Within ML-r2SCAN meta-GGA, GeTe2 in P21/c is found to have an estimated VBM–CBM gap of 0.73 eV.
Within ML-r2SCAN+rVV10, CaLa2HfSe6 in Pnnm is found to have an estimated VBM–CBM gap of 0.95 eV.